Just to confirm, the room-temperature ML-estimated lattice parameter of tetragonal Ba17 Mg8 O57 Pt4 Y16 (I4/m, no. 87) is 11.0 Å.
Just to confirm, the room-temperature ML-estimated total thermal conductivity of Ca4BiB3O10 is 0.77 W/(m K).
Just to confirm, the room-temperature ML-estimated energy of formation of the Er-Mg-Pt compound Er$_4$MgPt is -0.58 eV per atom.
Just to confirm, the room-temperature ML-estimated total thermal conductivity of Pd1 Si1 Zr1 is 4.37 W/(m K).
Just to confirm, the room-temperature ML-estimated energy of formation of the rubidium phosphide Rb$_3$P$_{11}$ is -0.39 eV per atom.
Just to confirm, the room-temperature ML-estimated band gap of the lanthanum iridium iron phosphide La$_{0.95}$Ir$_{0.05}$Fe$_4$P$_{12}$ is 0.12 eV.
Just to confirm, the room-temperature ML-estimated band gap of Cd$_{0.04}$In$_{0.96}$Te$_{0.06}$As$_{0.94}$ is 0.49 eV.
Just to confirm, the room-temperature ML-estimated volume per atom of TiAs2PH9C2O5 is 10.7 Å^3.
Just to confirm, the room-temperature ML-estimated energy of formation of FeNa8SeO8 is -1.79 eV per atom.
Just to confirm, the room-temperature ML-estimated volume per atom of La4O is 28 Å^3.
Just to confirm, the room-temperature ML-estimated band gap of Si0.8SnGe0.2 is 0.48 eV.
Just to confirm, the room-temperature ML-estimated lattice contribution to the thermal conductivity of the cesium terbium telluride CsTbTe$_2$ is 1.52 W/(m K).
Just to confirm, the room-temperature ML-estimated volume per atom of Na3MgAsCO7 is 11.5 Å^3.
Just to confirm, the room-temperature ML-estimated band gap of Cs2Cd3Se4 is 2.59 eV.
Just to confirm, the room-temperature ML-estimated lattice constant c of tetragonal B8 Cd12 O58 Si17 (P$\bar{4}$, no. 81) is 6.3 ångströms.
Just to confirm, the room-temperature ML-estimated energy of formation of the sodium arsenide NaAs is -0.35 eV per atom.